A fitted model's guesses for materials that may not exist (not first-principles results):

Na2Y2Hg3 in Im-3m by ML-r2SCAN+rVV10 => rigidity modulus 17 GPa
dinitrogen pentoxide in #92, C substitutional on N by ML-hybrid DFT (HSE06) (remark: further charges may be stable) => (0/-1) charge transition level above the VBM 2.2 eV
ZnGa₂Se₂S₂ in #5 by ML-r2SCAN+rVV10 => Tr(κL)/3 of the isotopically pure material at room temperature (BTE, r2SCAN functional) 12 W/(m K)
Mg (0001)/ML WSSe (Se side down) by ML-r2SCAN+rVV10 => unrelaxed interfacial cleavage energy 0.4 J m⁻²
amorphous Al₀.₇₅Sr₀.₂₅Ox by ML-r2SCAN+rVV10 (remark: a learned potential made the glass) => Young's modulus 99 GPa
Ti₃SiC₂ on a Si (111) substrate by ML-DFT (r2SCAN) => interface energy per unit area 0.5 J m⁻²
Be₃GaHf₈O₁₆ in #115 by ML-DFT (r2SCAN) => rigidity modulus 95 GPa
amorphous Ge–As–Te–Se (33 at.% Ge, 25 at.% As, 11 at.% Te and 31 at.% Se) by ML-r2SCAN+D3 (remark: a learned potential made the glass) => estimated bandgap without tail states 1.3 eV
Sr4Co4Pb2O13 in Pbcn by ML-DFT (r2SCAN) => ΔHf -1.9 eV atom⁻¹
Tl₂NaCeBr₆ in #14 by ML-r2SCAN+U => estimated bandgap 2.1 eV
C₆H₆CoN₈O₄ in #15 by ML-r2SCAN+rVV10 => ε(0) 4.7
MgAlFe₁₂Co₂ in #89 by ML-DFT (r2SCAN) => estimated bandgap 0.0 eV
RhSb on an InAlP₂ (001) substrate by ML-r2SCAN with HSE06 band edges (remark: this method failed a lab check) => n-SBH 1.2 eV
amorphous Ge–Se–S (28 at.% Ge, 61 at.% Se and 11 at.% S) by ML-DFT (r2SCAN) (remark: a learned potential made the glass) => static dielectric constant 7.3
Mn2O(PO4) in C2/c by ML-DFT (r2SCAN) => ΔHf -2.3 eV atom⁻¹
V₆PdAl in #200, (201)-oriented surface by ML-r2SCAN+rVV10 => work function 4.3 eV
BaₓSr₁₋ₓTiO₃ (x = 0.5)/KTaₓNb₁₋ₓO₃ (x = 0.5), strained to Ca₀.₅Pb₀.₅Zr₀.₅Sn₀.₅O₃ (001) by an ML model of a dielectric-dependent hybrid + SOC (remark: this method failed a lab check) => conduction band lineup (KTa₀.₅Nb₀.₅O₃ measured from Ba₀.₅Sr₀.₅TiO₃) -0.3 eV
amorphous Y-Si-Sr-O-N (cation ratio Y:Si:Sr = 43:42:15, N/(N+O) = 0.21) by ML-DFT (r2SCAN) (remark: a learned potential made the glass) => form. energy -3.0 eV atom⁻¹
amorphous Ta–B–P (90 at.% Ta, 3 at.% B and 7 at.% P) by ML-DFT (r2SCAN) (remark: a learned potential made the glass; the modulus is about 15% above a fully relaxed glass's) => Young's modulus 159 GPa
ScAl15Si8Se8 in C2, Mg on Sc's site by ML-r2SCAN with HSE06 band edges (remark: further charges may be stable) => (0/-1) charge transition level above the VBM 0.5 eV
TaGe₂ on a β-Ga₂O₃ (100) substrate by ML-DFT (r2SCAN) => interface energy per unit area 1.6 J m⁻²
Zn₅In₂S₈ in #3, As interstitial by an ML model of the study of a defect (r2SCAN+rVV10, against HSE06's band edges) (remark: further charges may be stable) => E_form (mid-gap Fermi level, growth conditions favoring the defect) 2.7 eV
Y3Ag2Br8N in P-1 by ML-r2SCAN+rVV10 => ΔHf -1.6 eV atom⁻¹
LiInSiS₄ in #74 by ML-HSE06+D3 => ΔHf -0.8 eV atom⁻¹